# Machine-learning estimates for known or invented materials (not simulated directly)

ML-r²SCAN predicts that W3GaC2 (space group Pmm2) has a net magnetization of 0.00 μB per atom.